Machine-learning estimates for possibly hypothetical materials (not first-principles results)

Calculations on tetragonal WB(001)/hexagonal GaN(11$\bar{2}$0) with ML-r²SCAN+rVV10 (remark: this method failed a lab check) yield a work of separation of 2.44 J/m².